{"formula": "Nb2PdS5 (niobium palladium sulfide)", "sg": "C2/m, monoclinic", "xc": "ML-r2SCAN meta-GGA", "predicted band gap [eV]": 0.00}
{"formula": "Pt(I) alloy at 900 K", "xc": "ML-r2SCAN meta-GGA", "free energy of segregation to grain boundaries [eV]": -0.96}
{"formula": "Co4 N3 Si4 Ti3", "sg": "I4/mmm, tetragonal", "case": "neutral point defect V_N, in the nitrogen-rich limit", "xc": "ML-r2SCAN meta-GGA", "defect formation energy [eV]": 2.16}
{"formula": "Co6 Cr1 Mn18 Ta4 Ti3", "sg": "I-4m2, tetragonal", "xc": "ML-r2SCAN meta-GGA", "energy of formation [eV/atom]": -0.07}